Estimates, from a fitted model

Columns: ML-estimated static dielectric constant ε(0); ML-estimated band-gap energy [eV]; ML-estimated incompressibility [gigapascals]; ML-estimated highest phonon frequency [cm^-1]
Zn0.97Ca0.03O | 8.5, 3.28, 137, 565
Ba1.92Nd0.03Sm0.01Ce0.04MgGe2O7 | 8.8, 5.19, 85, 869
HoMg0.04Mn0.96O3 | 17.1, 1.39, 175, 647
MgLaFeO4 | 22.5, 2.46, 150, 701
Pb1.95Ba0.05SnSbO6.5 (Fd-3m) | 53, 2.96, 122, 769
NiH4Br2O6 | 5.4, 3.40, 26.1, 2191
Y3P7O22 | 6.2, 8.04, 62, 1242
Tb2Fe4Te2O13 | 18.3, 2.08, 116, 780
Y2Be2SiS7 | 11.5, 3.26, 71, 635
MgPtTeS6 | 15.6, 1.38, 41.9, 384
NdFe0.05Ga0.95O3 (Pnma) | 21.5, 3.60, 186, 682
Ba2TbNbCe0.0023Dy0.0157O6.04 | 41.2, 3.74, 144, 802
Ba2MnGe2O7 | 9.6, 3.64, 81, 853
Nd3Ga0.96Fe0.04O6 | 15.8, 4.53, 140, 653
VTeS4 | 15.2, 1.02, 25.3, 472
Sr2O3 | 12.1, 4.17, 87, 678